Neural-network predictions for known or invented materials (not calculations):

Calculations on CuAu(101) on La2O3(0001) with ML-r2SCAN+rVV10 (remark: this method failed a lab check) yield an ideal work of separation of 0.91 J/m2.
With ML-r2SCAN+rVV10, we obtain for NiAl(110) on VSi2(11−21) (C40 structure) (remark: this method failed a lab check) an ideal work of separation of 3.03 J/m2.
With ML-r2SCAN+rVV10, we obtain for Au(111) on YTaO4(010) (remark: this method failed a lab check) an ideal work of separation of 0.51 J/m2.
With ML-r2SCAN+rVV10, we obtain for Tl(0001) on BaO-ended BaSnO3(001) (cubic perovskite structure) (remark: this method failed a lab check) an ideal work of separation of 0.52 J/m2.